| formula | method | electron injection barrier [eV] |
|---|---|---|
| SnO2-terminated BaSnO3(001) covered by Al3Sc(111) | ML-r2SCAN+rVV10 with HSE06 band edges | -0.57 |